ML-r2SCAN with HSE06 band edges gives hafnium-site aluminum in hafnon (HfSiO4) (remark: further charges may be stable) a transition level above valence band (0/-1) of 1.2 eV.
ML-r2SCAN+rVV10 with HSE06 band edges gives oxygen-site fluorine in cesium silver oxide CsAgO (space group No. 139) (remark: further charges may be stable) a transition level above valence band (0/-1) of 2.0 eV.
ML-HSE06 hybrid DFT gives a barium monovacancy in Ba2CaBi2 intermetallic (space group No. 62) (remark: further charges may be stable) a transition level above valence band (0/-1) of 0.1 eV.
ML-HSE06 hybrid DFT gives a substitutional arsenic atom in S (space group No. 152) (remark: further charges may be stable) a transition level above valence band (0/-1) of 1.5 eV.
ML-HSE06 hybrid DFT predicts that lead-site aluminum in PbSO3 (space group No. 62) (remark: further charges may be stable) has a transition level above valence band (0/-1) of 3.4 eV.
ML-r2SCAN with HSE06 band edges gives oxygen-site nitrogen in hafnium titanium oxide Hf3TiO8 (space group No. 215) (remark: further charges may be stable) a transition level above valence band (0/-1) of 1.8 eV.
ML-r2SCAN with HSE06 band edges gives selenium-site carbon in Rh2Ge3Se3 (space group No. 148) (remark: further charges may be stable) a transition level above valence band (0/-1) of 0.1 eV.
ML-HSE06 hybrid DFT gives oxygen-site fluorine in YP5O14 (space group No. 15) (remark: further charges may be stable) a transition level above valence band (0/-1) of 4.4 eV.
ML-r2SCAN with HSE06 band edges predicts that sulfur-site nitrogen in Ga2Zn3CdAg2S8 (space group No. 1) (remark: further charges may be stable) has a transition level above valence band (0/-1) of 0.5 eV.
ML-HSE06 hybrid DFT gives Li on Be's site in BeO (space group P63mc) (remark: further charges may be stable) a transition level above valence band (0/-1) of 0.9 eV.
ML-HSE06 hybrid DFT predicts that a phosphorus monovacancy in potassium sodium magnesium phosphide KNaMg2P2 (space group No. 99) (remark: further charges may be stable) has a transition level above valence band (0/-1) of 2.3 eV.
ML-HSE06 hybrid DFT predicts that germanium-site cobalt in GeSi3O8 (space group No. 154) (remark: further charges may be stable) has a transition level above valence band (0/-1) of 2.3 eV.
ML-HSE06 hybrid DFT gives sulfur-site nitrogen in Ba4GeSiS8 (space group No. 26) (remark: further charges may be stable) a transition level above valence band (0/-1) of 1.1 eV.
ML-r2SCAN+rVV10 with HSE06 band edges predicts that cesium-site aluminum in cesium calcium indium arsenide Cs4CaIn2As4 (space group No. 49) (remark: further charges may be stable) has a transition level above valence band (0/-1) of 1.2 eV.
ML-r2SCAN with HSE06 band edges gives boron-site beryllium in B2O3 (space group No. 36) (remark: further charges may be stable) a transition level above valence band (0/-1) of 2.2 eV.
ML-HSE06 hybrid DFT predicts that oxygen-site nitrogen in Ca5Ge3O11 (space group No. 2) (remark: further charges may be stable) has a transition level above valence band (0/-1) of 1.6 eV.
ML-HSE06 hybrid DFT gives a strontium-on-aluminum antisite defect in strontium aluminum oxide SrAl2O4 (space group No. 11) (remark: further charges may be stable) a transition level above valence band (0/-1) of 1.0 eV.
ML-HSE06 hybrid DFT predicts that terbium-site zirconium in zircon-type TbPO4 (remark: further charges may be stable; 4f levels left out) has a transition level above valence band (0/-1) of 7.6 eV.
ML-HSE06 hybrid DFT predicts that lead-site vanadium in palmierite (K2PbS2O8) (remark: further charges may be stable) has a transition level above valence band (0/-1) of 5.6 eV.
ML-DD-RSH-CAM gives an oxygen monovacancy in BiSrO2F (space group No. 63) (remark: further charges may be stable) a transition level above valence band (0/-1) of 4.7 eV.
ML-HSE06 hybrid DFT gives Al on Hf's site in SrHfS3 (space group Pnma) (remark: further charges may be stable) a transition level above valence band (0/-1) of 0.3 eV.
ML-r2SCAN with HSE06 band edges predicts that tantalum-site tungsten in aluminum tantalum oxide AlTaO4 (space group No. 12) (remark: further charges may be stable) has a transition level above valence band (0/-1) of 5.4 eV.
ML-r2SCAN+rVV10 with HSE06 band edges gives a magnesium monovacancy in BeMgSi2P4 (space group No. 82) (remark: further charges may be stable) a transition level above valence band (0/-1) of 0.7 eV.
ML-r2SCAN+rVV10 with HSE06 band edges predicts that lead-site lithium in lead oxide PbO (space group No. 57) (remark: further charges may be stable) has a transition level above valence band (0/-1) of 0.5 eV.
ML-r2SCAN with HSE06 band edges gives thulium-site magnesium in NpTm2BrO5 (space group No. 198) (remark: further charges may be stable; 4f levels left out) a transition level above valence band (0/-1) of 1.0 eV.
ML-HSE06 hybrid DFT predicts that an aluminum monovacancy in Al3Zn2Mg2Na3S10 (space group No. 122) (remark: further charges may be stable) has a transition level above valence band (0/-1) of 1.7 eV.
ML-r2SCAN with HSE06 band edges gives C on N's site in Y5ScN6 (space group C2/m) (remark: further charges may be stable) a transition level above valence band (0/-1) of 0.7 eV.
ML-DD-RSH-CAM predicts that antimony-site tin in SbAsO3 (space group No. 14) (remark: further charges may be stable) has a transition level above valence band (0/-1) of 2.3 eV.
ML-r2SCAN with HSE06 band edges gives lutetium-site magnesium in pyrochlore Sn2Lu2O7 (remark: further charges may be stable) a transition level above valence band (0/-1) of 1.0 eV.
ML-HSE06 hybrid DFT predicts that an oxygen monovacancy in bismuth tungsten oxide Bi2WO6 (space group No. 19) (remark: further charges may be stable) has a transition level above valence band (0/-1) of 3.3 eV.
ML-HSE06 hybrid DFT gives Fe vacancy in FeSc24Se23S24 (space group P1) (remark: further charges may be stable) a transition level above valence band (0/-1) of 0.5 eV.
ML-r2SCAN with HSE06 band edges gives sodium-site zinc in Na5H3Br2F10 (space group No. 140) (remark: further charges may be stable) a transition level above valence band (0/-1) of 3.9 eV.